Output of a DFT surrogate for real and hypothetical materials

When a WSi<sub>2</sub>(110) contact to ML HfSe<sub>2</sub> is calculated with ML-r2SCAN+rVV10 with HSE06 band edges (remark: this method failed a lab check), the n-type SBH is 0.2 eV.
When hexagonal InGaO<sub>3</sub>(0001) on cubic SrO(100) is calculated with ML-r2SCAN+rVV10 (remark: this method failed a lab check), the work of separation is 0.7 J/m².
We ran ML-HSE06 on Cs<sub>5</sub>Mn<sub>2</sub>Mo<sub>3</sub>Cl<sub>16</sub>F<sub>3</sub> [P1, #1] and found that its estimated band gap is 3.3 eV.
When LuV<sub>6</sub>S<sub>8</sub> [P2/m, #10] is calculated with ML-HSE06, the estimated band gap is 0.9 eV.